Approximate values: calculated results with some random noise added.

Note that the approximate r2SCAN meta-GGA ΔG_seg (bulk → GB) for Co in Ir at 500 K is about -0.10 eV.
The approximate r2SCAN+rVV10 with HSE06 band edges band offset CBM(PtTe2) − CBM(PtSe2) for PtTe2 on PtSe2 is 0.18 eV.
Estimated band offset CBM(InAs) − CBM(GaSb) for the InAs/GaSb(001) heterojunction (approximate r2SCAN meta-GGA): -0.71 eV.
Turning to v_Ir-mediated Pt_Ir diffusion in Ir (Fm-3m, no. 225, fcc), the approximate r2SCAN meta-GGA monovacancy formation energy amounts to about 1.97 eV.
Going by approximate r2SCAN meta-GGA, the ΔE_seg (bulk Ge → interface) for the O interstitial at the interface between Ge and the Si(001) substrate (1.69×10¹⁴ cm⁻²) (remark: a nearly equal site gives another shift) should be about -1.61 eV.
For a system consisting of diffusion of interstitial W in YF3 (Pnma, no. 62, orthorhombic, q=+2, unpaired electrons: 2), the approximate HSE06 hybrid DFT migration energy (Em) parallel to [0 1 0] is about 2.16 eV.
Within approximate r2SCAN meta-GGA, the three-dimensional migration energy for diffusion of interstitial Li in Ge (Fd-3m, no. 227, diamond-cubic, q=+1) comes to 0.1 eV.
Within the approximate r2SCAN (Ansatz, on a learned potential's structure, cutoff ev: 700, mesh ang: 32) approximation, the ΔE_seg per defect for the Ru (10-11) GB + 2 O (interstitial, sites 1 and 2) takes the value about -1.82 eV.
Estimated hole barrier height for the interface between TaPd2 and Ge (110) (remark: this method failed its lab check) (approximate r2SCAN with HSE06 band edges): 0.4 eV.
Based on approximate HSE06 hybrid DFT, the transition level ε(2+/0) measured from the VBM for the H-O pair (H_i–O_As) in zincblende GaAs is estimated at 0.65 eV.
Next is a Σ5(210) Cu grain boundary with C at interstitial sites 1 and 2, where approximate r2SCAN (VASP, on a learned potential's structure, cutoff ev: 450, grain ang: 14, mesh ang: 48, relaxed ang: 9) puts the ΔE_seg per defect at about -1.15 eV.
If you need the band offset VBM(CdPSe3) − VBM(BiOCl) for BiOCl on CdPSe3 (remark: this method failed a lab check: barrier for holes), approximate r2SCAN+rVV10 with HSE06 band edges gives about 1.6 eV.
Applied to Mg on Al's site next to N on O's site in rhombohedral LaAlO3 (R-3c) (remark: Mg_Al–N_O(+1) has rearranged away from the named sites; the host may rearrange around Mg_Al–N_O(+1)), approximate HSE06 hybrid DFT gives the transition level ε(2+/+) measured down from the CBM as about 3.63 eV.
The approximate HSE06 hybrid DFT value of the binding energy Eb (energy cost of separating the pair) for EF at the VBM for the Ga-P pair (Ga_i–P_N) in wurtzite GaN (P63mc, no. 186) is about 0.20 eV.
